Estimated by a model fitted to DFT

Formula; Space group; Case; Functional; Remark; Result
baddeleyite-type HfO2; -; 1NN complex of N occupying one O site with one Fe atom in an interstitial position; ML-HSE06; shallow levels aren't counted; ε(-1/-3) referenced to the valence band edge 5.65 eV
In0.5Ga0.5As, with In and Ga in alternate (001) planes (the real alloy is mostly random); -; H_i defect directly beside the Hf_Ga substitutional defect; ML-predicted HSE06; -; pair binding energy for a Fermi level at the conduction band's bottom 0.1 eV
quartz-type GeO2; -; Ti at a Ge site beside F in place of one O atom; ML-estimated HSE06; -; binding energy (positive if they attract) (Fermi level at the conduction band's bottom) 0.33 eV
2H-WS2; P63/mmc; Na substituting for W directly beside Mn on the W sublattice; ML-HSE06; -; fixed-charge binding energy for Mn_W(+1) + Na_W(-1) → Mn_W–Na_W(0) 1.02 eV
ZrO2; P21/c; Fe(Zr) diffusing via V(Zr) [0], monoclinic; ML-estimated HSE06; -; hopping barrier for long-range diffusion 2.96 eV
bulk hexagonal BN; -; first-neighbour pair formed by an extra Cr atom between lattice sites and substitutional Al on the B site; ML-HSE06; shallow levels aren't counted; +1/0 level, VBM-referenced 2.83 eV
rhombohedral LaAlO3; -; potassium atom occupying an aluminum site paired with a sodium atom occupying a lanthanum site; surrogate HSE06; shallow levels aren't counted; -1/-2 level relative to the VBM 0.92 eV
wurtzite GaN; -; Al_Ga substitutional defect next to Ti occupying one Ga site; surrogate HSE06; -; binding energy when E_F lies at mid-gap 0.01 eV
Si; Fd-3m; Y migration by the vacancy mechanism, diamond-cubic, on Si's site, paired with a vacancy of Si, charge 0; surrogate r2SCAN; -; migration enthalpy 2.63 eV
InGaZnO4; P2/m; nearest-neighbor pair of substitutional Sc on the Ga sublattice and substitutional F on the O sublattice, an ordered alloy; ML-estimated HSE06; -; binding energy (positive if they attract) (between neutral defects) 0.14 eV
wurtzite AlN; -; C interstitial carrying total charge +4; ML-predicted r2SCAN; -; migration barrier 1.88 eV
quartz (SiO2); P3221; Ga occupying one Si site directly beside a single Cr interstitial; ML-predicted HSE06; -; binding energy (attraction positive) for Ga_Si(-1) + Cr_i(0) → Ga_Si–Cr_i(-1) 0.41 eV
bixbyite Y2O3; -; Ge substituting for Y next to the Zn_Y substitutional defect; surrogate HSE06; -; energy lowering upon pairing, Ge_Y(-1) + Zn_Y(-1) → Ge_Y–Zn_Y(-2) 0.18 eV
alpha-Ge; -; Be_Ge-N_i complex; estimated HSE06; -; charge-conserving binding energy for Be_Ge(-2) + N_i(+1) → Be_Ge–N_i(-1) 1.35 eV
3C-SiC; -; C atom occupying a Si site beside substitutional Au on the Si sublattice; estimated HSE06; shallow levels aren't counted; thermodynamic charge transition level (-1/-2) from the valence band 1.72 eV
tetragonal SrTiO3; I4/mcm; first-neighbour pair formed by an empty O lattice site and a single Ga atom replacing Ti; estimated HSE06; shallow levels aren't counted; ε(+2/+1) − E_V 0.48 eV
Al2O3; C2/m; Cu on Al moving with a neighbouring V_Al with charge -4, θ-phase; ML-predicted r2SCAN; -; migration barrier 2.26 eV
beta-Ga2O3; -; Mo on the Ga sublattice directly beside substitutional Mo on the Ga site; ML-HSE06; -; stabilization energy of the pair in Mo_Ga(+2) + Mo_Ga(+2) → Mo_Ga–Mo_Ga(+4) -1.2 eV
bixbyite In2O3; -; mobile interstitial P, q = +3; surrogate HSE06; -; migration barrier 1.69 eV
AlAs; F-43m; Sb atom at an interstitial site with charge -1, zinc-blende; estimated r2SCAN; -; rate-limiting migration barrier 0.94 eV
hexagonal La2O3; P-3m1; complex of lutetium on the lanthanum site and zinc replacing a lanthanum atom; ML-HSE06; shallow levels aren't counted; thermodynamic charge transition level (0/-1) from the valence band 0.89 eV
ZrSiO4; I41/amd; Ag atom occupying a Zr site paired with P on the Zr site; ML-predicted HSE06; -; complex binding energy, Ag_Zr(-2) + P_Zr(+1) → Ag_Zr–P_Zr(-1) 1.11 eV
zinc-blende InP; -; complex of F at a P site and N substituting for P; ML-HSE06; -; fixed-charge binding energy (q = +1) 0.31 eV
YOF; R-3m; platinum migration by the interstitial mechanism, rhombohedral, charge 0; ML-predicted HSE06; -; migration enthalpy 1.52 eV